Surrogate-model predictions

trigonal BaSb2O6 (10-12) grown on tetragonal ZnGeP2 (100) / surrogate r2SCAN+rVV10 / W_sep: 1.87 J/m^2
orthorhombic W2C (111) grown on rhombohedral PdCoO2 (01-15) / surrogate r2SCAN+rVV10 / W_sep: 3.99 J/m^2
L12 Ni3Si (111) grown on bcc Na (100) / surrogate r2SCAN+rVV10 / W_sep: 1.41 J/m^2
cubic SrF2 (111) grown on fergusonite GdNbO4 (010) / surrogate r2SCAN+rVV10 / W_sep: 0.99 J/m^2
BaF2 (111)/Ag (111) interface / surrogate r2SCAN+rVV10 (remark: this method failed a lab check: a work of adhesion's change between two substrates) / W_sep: 0.44 J/m^2
ZnO (11−20)/Al (001) interface / surrogate r2SCAN+rVV10 (remark: this method failed a lab check: a work of adhesion's change between two substrates) / W_sep: 1.88 J/m^2
F-43m NiMnSb(111) on P63/mmc Sc2O2S(0001) / surrogate r2SCAN+rVV10 (remark: this method failed a lab check: work of separation) / W_sep: 1.38 J/m^2
cubic HfN (100) grown on tetragonal Nb3B2 (100) / surrogate r2SCAN+rVV10 / W_sep: 3.76 J/m^2
rhombohedral NiCl2 (0001) grown on orthorhombic RuP2 (101) / surrogate r2SCAN+rVV10 / W_sep: 0.33 J/m^2
cubic ScAs (100) grown on cubic AuZn (111) / surrogate r2SCAN+rVV10 / W_sep: 1.41 J/m^2
fcc Th (111) grown on cubic BAs (110) / surrogate r2SCAN+rVV10 (remark: this method failed a lab check: work of separation) / W_sep: 2.83 J/m^2
α-Pt2Si (101) grown on rhombohedral Ti8C5 (0001) / surrogate r2SCAN+rVV10 / W_sep: 4.41 J/m^2
Ca(001) on LiNbO3(11−20) (lithium niobate structure) / surrogate r2SCAN+rVV10 (remark: this method failed a lab check: a work of adhesion's change between two substrates) / W_sep: 1.72 J/m^2
cubic FeNi3 (100) grown on orthorhombic Mo2C (111) / surrogate r2SCAN+rVV10 / W_sep: 4.39 J/m^2
tetragonal BaSe3 (001) grown on aragonite-type LaBO3 (101) / surrogate r2SCAN+rVV10 / W_sep: 0.53 J/m^2
rhombohedral RbLuO2 (10-14) grown on perovskite LaRhO3 (001) / surrogate r2SCAN+rVV10 / W_sep: 0.92 J/m^2